Machine-learning estimates, not calculations

crystal  method  remark  result
Fe3Al(111) (Fm-3m) grown on VTc(111) (Pm-3m)  estimated r2SCAN+rVV10  -  separation work 6.3 J m⁻²
Bi2Ru2O7(100) (Fd-3m) grown on Mo(100) (Im-3m)  estimated r2SCAN+rVV10  -  separation work 3.9 J m⁻²
Al(100) (Fm-3m) grown on TiIr3(110) (Pm-3m)  estimated r2SCAN+rVV10  -  separation work 5.43 J m⁻²
Tl(10-10) (P63/mmc) grown on TiAl(110) (P4/mmm)  estimated r2SCAN+rVV10  -  separation work 1.59 J m⁻²
Sr2TiO4(001) (I4/mmm) grown on NdS2(010) (P21/c)  estimated r2SCAN+rVV10  -  separation work 0.87 J m⁻²
C(111) (Fd-3m) grown on ZrCl2(0001) (R3m)  estimated r2SCAN+rVV10  -  separation work 0.24 J m⁻²
VRh3(100) (Pm-3m) grown on SrBi2Ta2O9(100) (Cmc21)  estimated r2SCAN+rVV10  this method failed a lab check: work of separation  separation work 3.34 J m⁻²
Ru(0001) deposited on NiGe(111) (MnP type)  estimated r2SCAN+rVV10  this method has passed no lab check, and failed one on pairs that react  ideal work of separation (W_sep) 3.89 J m⁻²
MgSb2O6(001) (P42/mnm) grown on KNdTe2(10-14) (R-3m)  estimated r2SCAN+rVV10  -  separation work 1.74 J m⁻²
CoAsS(010) (Pca21) grown on Cu2CdSnS4(001) (I-42m)  estimated r2SCAN+rVV10  -  separation work 0.69 J m⁻²
MnPt(101) (P4/mmm) grown on CaMg2N2(0001) (P-3m1)  estimated r2SCAN+rVV10  this method failed a lab check: work of separation  separation work 1.59 J m⁻²
Co2FeAl(111) (Fm-3m) grown on ZnS(111)B (F-43m)  estimated r2SCAN+rVV10  this method failed a lab check: work of separation  separation work 2.1 J m⁻²
Fe(111) (Im-3m) grown on YSi(111) (Cmcm)  estimated r2SCAN+rVV10  -  separation work 3.13 J m⁻²
NbN(100) (Fm-3m) grown on ScSi(010) (Cmcm)  estimated r2SCAN+rVV10  -  separation work 1.76 J m⁻²
YB2(10-10) (P6/mmm) grown on PrCd(110) (Pm-3m)  estimated r2SCAN+rVV10  -  separation work 3.11 J m⁻²
I4/mmm CsAuCl3(112) on Fm-3m ZrO2(110)  estimated r2SCAN+rVV10  -  separation work 0.44 J m⁻²
MoO2(100) (P42/mnm) grown on Lu2Si2O7(110) (C2/m)  estimated r2SCAN+rVV10  this method failed a lab check: work of separation  separation work 0.95 J m⁻²
Ta(100) (Im-3m) grown on Co2FeAl(111) (Fm-3m)  estimated r2SCAN+rVV10  -  separation work 5.47 J m⁻²
AlSb(111)B (F-43m) grown on NiTiO3(0001) (R-3)  estimated r2SCAN+rVV10  -  separation work 1.82 J m⁻²
Y5Si3(10-10) (P63/mcm) grown on LaOBr(001) (P4/nmm)  estimated r2SCAN+rVV10  this method failed a lab check: work of separation  separation work 0.64 J m⁻²
Mo(110) (Im-3m) grown on Ta2Te3(20-1) (C2/m)  estimated r2SCAN+rVV10  -  separation work 1.64 J m⁻²
PtAs2(100) (Pa-3) grown on SnF3(100) (Fm-3m)  estimated r2SCAN+rVV10  -  separation work 0.5 J m⁻²
ScGe2(010) (Cmcm) grown on HfSiO4(101) (I41/amd)  estimated r2SCAN+rVV10  this method failed a lab check: work of separation  separation work 1.51 J m⁻²
Cr2AlC(0001) (P63/mmc) grown on La2O3(0001) (P-3m1)  estimated r2SCAN+rVV10  this method failed a lab check: work of separation  separation work 1.66 J m⁻²